ML estimates for real and hypothetical materials (not calculations)

* NiPd₃Ge₃As [P4/mmm]: ML-DFT (r2SCAN) heat of formation -0.24 eV atom⁻¹
* Ti₁₀CoSb₅ [I422]: ML-DFT (r2SCAN) heat of formation -0.55 eV atom⁻¹
* Cs₃InSe₄ [I4̄2m]: ML-r2SCAN+rVV10 heat of formation -1.10 eV atom⁻¹
* RaU₃O₄ [P3m1]: ML-DFT (r2SCAN) heat of formation -2.63 eV atom⁻¹
* Ni2TiTe3 [P21/m]: ML-r2SCAN+rVV10 heat of formation -0.49 eV atom⁻¹
* Mg₆RhAg₂ [Fm3̄m]: ML-DFT (r2SCAN) heat of formation -0.21 eV atom⁻¹
* NaYCo₂F₈ [Cmmm]: ML-r2SCAN+U heat of formation -3.15 eV atom⁻¹
* K₃Sc₂PuTe₆ [C2/m]: ML-r2SCAN+rVV10 heat of formation -1.47 eV atom⁻¹